Surrogate-model predictions

Crystal & System & Theory & Migration barrier [eV] \\
\hline
aluminium arsenide (AlAs) & S$_{\mathrm{i}}$ migration, q = -2 & estimated r2SCAN & 1.14 \\
3C-carborundum & migration of the W$_{\mathrm{C}}$–Vac$_{\mathrm{C}}$ pair, q = +2 & ML-estimated HSE06 & 4.95 \\